Estimated by a model fitted to DFT

compound, functional, remark, work per unit area to separate the interface into two free surfaces [J/m²]
Fm-3m Al(111) on Pm-3n Nb3Sn(110), estimated r2SCAN+rVV10, -, 4.3
Fm-3m Rb2TeCl6(100) on Fm-3m PrN(100), estimated r2SCAN+rVV10, -, 0.3
Co2FeAl(110) [Fm-3m]/CaAg(001) [Cmcm], estimated r2SCAN+rVV10, -, 2.4
dititanium oxide (0001) [P-3m1]/Nb5N6(0001) [P6_3/mcm], estimated r2SCAN+rVV10, -, 2.7
nickel diantimonide (010) [Pnnm]/arsenic telluride (001) [C2/m], estimated r2SCAN+rVV10, this method failed a lab check: work of separation, 0.5
Pt3Ge(211) [I4/mcm]/SrMg2Bi2(0001) [P-3m1], estimated r2SCAN+rVV10, this method failed a lab check: work of separation, 2
F-43m CdTe(110) on C2/c SrGa4O7(001), estimated r2SCAN+rVV10, -, 0.9
vanadium nitride (100) [Fm-3m]/tungsten monoboride (001) [I4_1/amd], estimated r2SCAN+rVV10, -, 2.6
indium(101) [I4/mmm]/chromium nitride (100) [Fm-3m], estimated r2SCAN+rVV10, this method failed a lab check: work of separation, 0.8
lead iodide (0001) [P6_3mc]/cesium lead chloride (100) [Pm-3m], estimated r2SCAN+rVV10, -, 0.2
Pm-3m ScPt(110) on Ibam Ba2ZnAs2(010), estimated r2SCAN+rVV10, this method failed a lab check: work of separation, 0.9
tungsten mononitride (0001) [P-6m2]/SrAg5(0001) [P6/mmm], estimated r2SCAN+rVV10, -, 3.3
Hf5Al3N(0001) [P6_3/mcm]/Y2BiO2(101) [I4/mmm], estimated r2SCAN+rVV10, -, 2.5
titanium aluminide (101) [P4/mmm]/titanium diantimonide (110) [I4/mcm], estimated r2SCAN+rVV10, -, 2.7
yttrium scandate (100) [Pnma]/palladium sulfide (101) [P4_2/m], estimated r2SCAN+rVV10, -, 1.2
Fm-3m Pt(100) on P42/mnm MoO2(100), estimated r2SCAN+rVV10, -, 1.9